Ba$_{4}$TiAs$_{4}$ in P$\bar{4}$3n, Ga incorporated on the Ba sublattice (GaBa); an ML model of the study of a defect (r²SCAN, against HSE06's band edges, with one trapped carrier's self-interaction removed) (remark: further charges may be stable); defect formation energy E$_{f}$ (E$_{F}$ at midgap, most favorable chemical potentials) 1.80 eV
ThO2 in Fm-3m, interstitial Th, in the growth that favours it most; ML-r²SCAN with HSE06 band edges (remark: further charges may be stable); formation energy (E$_{F}$ = E$_{g}$/2) 2.52 eV
SrO in Fm-3m, Na on Sr's site, in the growth that favours it most; ML-r²SCAN with HSE06 band edges (remark: further charges may be stable); formation energy (E$_{F}$ = E$_{g}$/2) -0.58 eV
AlTaO4 in I41md, F on O's site, in the growth that favours it most; ML-r²SCAN with HSE06 band edges (remark: further charges may be stable); formation energy (E$_{F}$ = E$_{g}$/2) -0.93 eV
Ca$_{6}$HfTe$_{8}$ in Fm$\bar{3}$m, antisite Hf on the Ca sublattice (HfCa), in the growth limit that most favours this defect; ML-r²SCAN with HSE06 band edges (remark: further charges may be stable); formation energy (E$_{F}$ = E$_{g}$/2) -0.19 eV
Cs$_{2}$SrCeSe$_{4}$ in P2/m, N incorporated on the Se sublattice (NSe), in the growth limit that most favours this defect; ML-r²SCAN with HSE06 band edges (remark: further charges may be stable); formation energy (E$_{F}$ = E$_{g}$/2) 2.72 eV
Cd$_{2}$TeSe in P$\bar{4}$m2, C incorporated on the Te sublattice (CTe); an ML model of the study of a defect (r²SCAN+rVV10, against HSE06's band edges) (remark: further charges may be stable); defect formation energy E$_{f}$ (E$_{F}$ at midgap, most favorable chemical potentials) 4.55 eV
MnSi2CN2 in P63mc, interstitial H, in the growth that favours it most; ML-r²SCAN with HSE06 band edges (remark: further charges may be stable); formation energy (E$_{F}$ = E$_{g}$/2) 1.82 eV
Ge2TeSe in Pm, Pd on Se's site, in the growth that favours it most; ML-r²SCAN+rVV10 with HSE06 band edges (remark: further charges may be stable); formation energy (E$_{F}$ = E$_{g}$/2) 0.98 eV
Sr$_{2}$ZnO$_{3}$ in Pnma, La incorporated on the Sr sublattice (LaSr), in the growth limit that most favours this defect; ML-r²SCAN with HSE06 band edges (remark: further charges may be stable); formation energy (E$_{F}$ = E$_{g}$/2) -0.51 eV
CuScO2 in P63/mmc, F on O's site, in the growth that favours it most; ML-r²SCAN with HSE06 band edges (remark: further charges may be stable); formation energy (E$_{F}$ = E$_{g}$/2) 2.18 eV
GaNbO4 in C2/m, Si on O's site, in the growth that favours it most; ML-r²SCAN with HSE06 band edges (remark: further charges may be stable); formation energy (E$_{F}$ = E$_{g}$/2) 2.90 eV
ScInS3 in Cmc21, P on S's site, in the growth that favours it most; ML-r²SCAN+rVV10 with HSE06 band edges (remark: further charges may be stable); formation energy (E$_{F}$ = E$_{g}$/2) 1.28 eV
Sr$_{2}$CuO$_{2}$Br in R$\bar{3}$m, S incorporated on the O sublattice (SO), in the growth limit that most favours this defect; ML-r²SCAN with HSE06 band edges (remark: further charges may be stable); formation energy (E$_{F}$ = E$_{g}$/2) 2.13 eV
Ca$_{2}$Si$_{5}$N$_{8}$ in Pmn2$_{1}$, O at an interstitial site (O$_{\mathrm{i}}$); an ML model of the study of a defect (r²SCAN, against HSE06's band edges) (remark: further charges may be stable); defect formation energy E$_{f}$ (E$_{F}$ at midgap, most favorable chemical potentials) 3.27 eV
AuAsS in Pca2$_{1}$, P incorporated on the S sublattice (PS), in the growth limit that most favours this defect; ML-r²SCAN+rVV10 with HSE06 band edges (remark: further charges may be stable); formation energy (E$_{F}$ = E$_{g}$/2) 0.72 eV
Mg$_{2}$BeO$_{3}$ in Imm2, Cl incorporated on the O sublattice (ClO), in the growth limit that most favours this defect; ML-r²SCAN with HSE06 band edges (remark: further charges may be stable); formation energy (E$_{F}$ = E$_{g}$/2) 0.43 eV
barium pentatitanate in P2$_{1}$/c, Al incorporated on the Ti sublattice (AlTi), in the growth limit that most favours this defect; ML-r²SCAN with HSE06 band edges (remark: further charges may be stable); formation energy (E$_{F}$ = E$_{g}$/2) 0.47 eV
CaGe(BO$_{3}$)$_{2}$ in R$\bar{3}$, Al incorporated on the Ca sublattice (AlCa), in the growth limit that most favours this defect; ML-r²SCAN with HSE06 band edges (remark: further charges may be stable); formation energy (E$_{F}$ = E$_{g}$/2) 1.68 eV
scandium oxysulfide in P6$_{3}$/mmc, S-site vacancy (VS), in the growth limit that most favours this defect; ML-r²SCAN with HSE06 band edges (remark: further charges may be stable); formation energy (E$_{F}$ = E$_{g}$/2) 0.51 eV
potassium aluminum tetrafluoride in P2$_{1}$/m, native Al interstitial (Al$_{\mathrm{i}}$), in the growth limit that most favours this defect; ML-r²SCAN with HSE06 band edges (remark: further charges may be stable); formation energy (E$_{F}$ = E$_{g}$/2) 1.22 eV
MgMnSe$_{2}$ in Pmn2$_{1}$, native Mg interstitial (Mg$_{\mathrm{i}}$), in the growth limit that most favours this defect; ML-r²SCAN+rVV10 with HSE06 band edges (remark: further charges may be stable); formation energy (E$_{F}$ = E$_{g}$/2) 1.64 eV
CsCdAsSe$_{3}$ in P2$_{1}$/c, Se-site vacancy (VSe), in the growth limit that most favours this defect; ML-r²SCAN+rVV10 with HSE06 band edges (remark: further charges may be stable); formation energy (E$_{F}$ = E$_{g}$/2) 1.28 eV
Mg$_{4}$Se$_{3}$S in Pmn2$_{1}$, native Se interstitial (Se$_{\mathrm{i}}$), in the growth limit that most favours this defect; ML-r²SCAN+rVV10 with HSE06 band edges (remark: further charges may be stable); formation energy (E$_{F}$ = E$_{g}$/2) 1.47 eV